The numbers that follow are not calculations or measurements: all are machine-learned estimates of what the specified method would give. Some random noise has been added.

The predicted Eb (positive means attraction) for neutral defects for a Sc_Al-As_Al pair in θ-Al2O3 (C2/m), using estimated hybrid DFT (HSE06), is 1.02 eV.
Using estimated r2SCAN+rVV10, we find that the relaxed work of adhesion for an overlayer of Pd (001) on tugarinovite-type MoO2 (100) with 8.5 N atoms per square nanometre at the buried interface (remark: this method has passed no lab check, and failed one on pairs that react) is 0.3 J/m^2.
System: In (101) on TaN (10-10) (tungsten carbide type) with an amount of N equivalent to 1.06 ML between them (remark: this method has passed no lab check, and failed one on pairs that react); functional: estimated r2SCAN+rVV10; relaxed adhesion energy (work per area to split the interface, minimized over which surface keeps the impurity): 1.1 J/m^2.
The table lists the estimated DFT (r2SCAN) segregation energy (final minus initial energy as the dopant leaves the semiconductor interior for the best interface site) for In on the Ge sublattice at the boundary between Ge (111) and a film of ZrGe2 (remark: an idealized interface) as -0.45 eV.
The interfacial work of separation obtained with estimated r2SCAN+rVV10 for the interface between Ir (111) and GeO2 (0001) (quartz type) containing H at 11.9 atoms per nm² (remark: this method failed a lab check: a work of adhesion's change between two substrates) is 0.4 J/m^2.
Within estimated DFT (r2SCAN), the relaxed separation work for fluorite-type CaF2 (111) coated with Ti (0001), with H at a coverage of 3/4 ML at the boundary (remark: not checked against measurements) comes to 0.49 J/m^2.
Estimated r2SCAN+rVV10 puts the separation energy per unit area (after relaxation, impurity kept on the side that minimizes the energy) for the Sc (0001)/TiSi-ended Mn5Si3-type Ti5Si3 (0001) interface with Al at a coverage of 0.94 ML (remark: this method has passed no lab check, and failed one on pairs that react) at 2.63 J/m^2.
This section concerns the Y5Si3/Ge (001) interface with the vanadium interstitial (remark: an idealized interface), whose dopant segregation energy (positive if the dopant prefers the semiconductor interior to every interface site) in estimated DFT (r2SCAN) is -2.3 eV.
The predicted pair binding energy (energy cost of separating the pair) for neutral defects for a carbon-on-indium substitution paired with a fluorine interstitial defect in bixbyite In₂O₃ (Ia3̄), using estimated hybrid DFT (HSE06), is 1.9 eV.
Entry for Co on Ge's site next to interstitial Ru in zinc-blende SiGe (F-43m, an ordered alloy): estimated hybrid DFT (HSE06) pairing energy (neutral defects, positive if bound) = 1.84 eV.
Entry for a single H interstitial attached to a monovacancy with four N substituted in its first shell in diamond-cubic Ge (Fd-3m, #227): estimated hybrid DFT (HSE06) interstitial binding energy (relative to the existing neutral cluster and a distant neutral interstitial, positive if bound) = 2.4 eV.
Within estimated DFT (r2SCAN), the segregation energy (final minus initial energy as the dopant leaves the semiconductor interior for the best interface site) for P on a host lattice site sitting between the WB film and the Si (110) surface (remark: an idealized interface) comes to -0.9 eV.
Estimated r2SCAN+rVV10 work of separation for In (101) bonded to rock salt-type VN (001) with Si at 1.36 monolayer coverage in between (remark: this method has passed no lab check, and failed one on pairs that react): about 1.01 J/m^2.
As for Nb at an interstitial site located at the Si (001)/IrO2 boundary (remark: an idealized interface), the interface segregation energy (lowest-energy interface site minus semiconductor bulk site) with estimated DFT (r2SCAN) comes out at -1.8 eV.
The estimated hybrid DFT (HSE06) functional places the interstitial binding energy (relative to the existing neutral cluster and a distant neutral interstitial, positive if bound) for the defect in diamond-cubic Ge (Fd-3m) made by adding one Al atom in an interstitial position to a vacancy decorated with one Bi on adjacent substitutional sites at about 4.97 eV.
